Surrogate-model predictions

estimated r2SCAN predicts that the Ni_Ge–V_Ge complex in charge state 0 in Ge [Fd-3m] (diamond-cubic) has a kinetic barrier to long-range diffusion of 0.99 eV.
ML-HSE06 predicts that interstitial Pd diffusion in GaAs [F-43m] (zinc-blende, charge +1) has a migration barrier of 0.28 eV.
ML-predicted HSE06 predicts that a complex of magnesium at a zirconium site and an oxygen atom at an interstitial site in monoclinic ZrO2 has a stabilization energy of the pair in Mg_Zr(-2) + O_i(-2) → Mg_Zr–O_i(-4) of -0.42 eV.
estimated HSE06 predicts that a nearest-neighbor pair of interstitial nitrogen and a manganese atom at an interstitial site in silicon has a binding energy with the Fermi level at mid-gap of 2.12 eV.
ML-HSE06 gives interstitial C diffusion in HfO2 [P21/c] (monoclinic, charge 0) a rate-limiting migration barrier of 2.22 eV.
ML-HSE06 gives a nearest-neighbor pair of interstitial chlorine and chlorine on the carbon site in 4H-SiC (remark: shallow levels aren't counted) a position of the +4/+2 level above the VBM of 0.58 eV.
ML-HSE06 predicts that a single Zn atom replacing O and Ta substituting for Ga on neighbouring sites in InGaZnO4 [P2/m] (an ordered alloy) has a charge-neutral pair binding energy of 2.98 eV.
ML-predicted HSE06 gives the Cl_N-Ga_Al complex in wurtzite AlN [P63mc] (remark: shallow levels aren't counted) a ε(+2/0) referenced to the valence band edge of 4.51 eV.
ML-r2SCAN gives interstitial Mn in the +2 charge state in GaSb [F-43m] (zinc-blende) a migration barrier of 0.58 eV.
ML-predicted DFT-r2SCAN predicts that migration of the vanadium interstitial in rutile stannic oxide [P42/mnm] (q = +2) has a migration barrier of 1.01 eV.
ML-HSE06 predicts that Te replacing an O atom next to Zr in place of one La atom in A-type La2O3 has a defect-pair binding energy for Te_O(+2) + Zr_La(+1) → Te_O–Zr_La(+3) of 0.75 eV.
ML-r2SCAN gives H migration by the interstitial mechanism in In2O3 [Ia-3] (bixbyite, charge +1) a migration energy of 0.98 eV.
ML-estimated r2SCAN gives Ag migration by the interstitial mechanism in Si2N2O [Cmc21] (orthorhombic, charge +2) an activation energy for migration of 0.7 eV.
ML-HSE06 gives the P-on-O substitution as a nearest neighbour of the Si-on-Al substitution in α-Al2O3 (remark: shallow levels aren't counted) a thermodynamic charge transition level (+1/0) from the valence band of 3.06 eV.
ML-estimated HSE06 predicts that Mg at a site normally held by Ge directly beside the Al-on-Ge substitution in zinc-blende SiGe [F-43m] (an ordered alloy) has a binding energy for Al_Ge(-1) + Mg_Ge(-2) → Al_Ge–Mg_Ge(-3) of -0.64 eV.
estimated HSE06 gives As on Ge's site next to interstitial vanadium (V, which isn't a vacancy) in rutile GeO2 [P42/mnm] a binding energy E$_{b}$ for E$_{F}$ = E$_{v}$ + E$_{g}$/2 (positive = bound) of -0.54 eV.